Estimates for ideal, clean interfaces

At the ML-predicted r2SCAN+rVV10 level, Pca21 HfO2(100) on P63mc CuI(11-20) shows a work of separation of 0.36 J/m².
At the ML-predicted r2SCAN+rVV10 level, PdTe₂(0001) with a Pt(100) overlayer shows a work of separation of 2.58 J/m².
According to ML-predicted r2SCAN+rVV10, Zr₃AlN(021) with a ZrH₂(101) overlayer has a work of separation of 2.87 J/m².
According to ML-predicted r2SCAN+rVV10, Cd(0001) on OsB2(210) (ruthenium diboride structure) (remark: this method has passed no lab check, and failed one on pairs that react) has a work of separation of 1.87 J/m².
According to ML-predicted r2SCAN+rVV10, Ibam SiS2(010) on R-3c LaAlO3(01-12) has a work of separation of 0.37 J/m².
At the ML-predicted r2SCAN+rVV10 level, RbErO₂(10-14) with a GdNbO₄(010) overlayer shows a work of separation of 0.93 J/m².
According to ML-predicted r2SCAN+rVV10, FeSi(100) with a DyH₂(111) overlayer (remark: this method failed a lab check: work of separation) has a work of separation of 2.68 J/m².
At the ML-predicted r2SCAN+rVV10 level, ScSi(111) with a PtSn(10-11) overlayer shows a work of separation of 2.65 J/m².
At the ML-predicted r2SCAN+rVV10 level, SrAgP(10-10) with a Pt₆Si₅(001) overlayer (remark: this method failed a lab check: work of separation) shows a work of separation of 1.4 J/m².
At the ML-predicted r2SCAN+rVV10 level, the interface between Ru(0001) and Al-terminated Ta₂AlC(0001) (remark: this method has passed no lab check, and failed one on pairs that react) shows a work of separation of 4.69 J/m².
According to ML-predicted r2SCAN+rVV10, Pm-3m FeNi3(111) on Fm-3m CaSe(100) (remark: this method failed a lab check: work of separation) has a work of separation of 1.23 J/m².
At the ML-predicted r2SCAN+rVV10 level, LuMg(100) with a Li(100) overlayer shows a work of separation of 1.45 J/m².